# Properties predicted by machine learning for known or invented materials (not first-principles results)

We ran ML-r2SCAN+rVV10 with HSE06 band edges on 1L-PdS₂/Ni(111) (remark: this method failed a lab check) and found that its electron barrier is 0.78 eV.
We ran ML-r2SCAN+rVV10 with HSE06 band edges on 1L-WSi₂N₄/Cu(111) (remark: this method failed a lab check) and found that its electron barrier is 1.23 eV.